Surrogate-model predictions

wurtzite AlN, vacant N site next to the Ni interstitial / ML-predicted HSE06 / binding energy (positive if they attract) (Fermi level at the conduction band's bottom) 2.17 eV
monoclinic Ga2O3, Al at a site normally held by Ga next to Fe substituting for Ga / surrogate HSE06 / binding energy (positive if they attract) (between neutral defects) 0 eV
monoclinic HfO2 (P21/c), Si on O's site next to interstitial N / ML-HSE06 / binding energy of the complex formed via Si_O(+6) + N_i(+2) → Si_O–N_i(+8) -1.59 eV
monoclinic ZrO2, complex of a Be interstitial and interstitial O / ML-predicted HSE06 / binding energy (positive if they attract) (Be_i(+2) + O_i(+1) → Be_i–O_i(+3)) -0.3 eV
hexagonal BN, nearest-neighbor pair of zirconium substituting for boron and zinc substituting for boron / ML-estimated HSE06 / fixed-charge binding energy for Zn_B(-1) + Zr_B(+1) → Zn_B–Zr_B(0) 1.24 eV
sapphire (Al2O3), nearest-neighbour configuration of Cu at an interstitial site and one In atom in place of a host Al atom / estimated HSE06 / charge-conserving binding energy for In_Al(0) + Cu_i(+3) → In_Al–Cu_i(+3) 0.09 eV